| Compound | Symmetry | Method | Result |
|---|---|---|---|
| ordered CdSe0.5S0.5 | Pna21, #33 | ML-r²SCANh | high-frequency relative permittivity 5.6 |
| K3YSi2O7 | P63/mmc | ML-r²SCAN and PBEsol | high-frequency relative permittivity 2.8 |
| BaSnMnF6 | C2/c | ML-r²SCAN+U and HSE06 | high-frequency relative permittivity 2.5 |
| MnTe (manganese telluride) | P63/mmc, #194 | ML-HSE | high-frequency relative permittivity 10 |
| CaCdO2 | I-42d, #122 | ML-r²SCAN | ε_∞ (r2SCAN) 3.8 |
| ordered Ba0.5Ca0.5MoO4 | I-4, #82 | ML-r²SCAN | ε_∞ (r2SCAN) 3.6 |
| LiAl3SnSb2 | Imm2, #44 | ML-r²SCAN | ε_∞ (r2SCAN) 12 |
| Na3Mn(CO3)(VO4) | P21/m, #11 | ML-r²SCAN+U and HSE06 | high-frequency relative permittivity 2.8 |
| PtGa2SiS6 | P21/c, #14 | ML-HSE | high-frequency relative permittivity 5.7 |
| HfP3O6 | R-3, #148 | ML-r²SCAN | high-frequency relative permittivity 3.4 |
| ZrSc4TiMn2O12 | Cc | ML-HSE | high-frequency relative permittivity 4.4 |
| BaSrCeGeO6 | Fm-3m, #225 | ML-r²SCAN | ε_∞ (r2SCAN) 4.7 |
| Fe2OSe2 | Imm2, #44 | ML-r²SCAN | high-frequency relative permittivity 9 |
| Sn15Os3O14 | Cm | ML-r²SCANh | high-frequency relative permittivity 6.8 |
| V4OF11 | P1 | ML-r²SCAN+U and HSE06 | high-frequency relative permittivity 2.9 |
| BiOSe | I4/mmm, #139 | ML-r²SCAN | ε_∞ (r2SCAN) 11 |